Machine-learning estimates, not calculations

compound & system & method & binding energy (positive if they attract) (between neutral defects) [eV] \\
\hline
monoclinic HfO2 & Li_Hf-Mn_i complex & surrogate HSE06 & 7.47 \\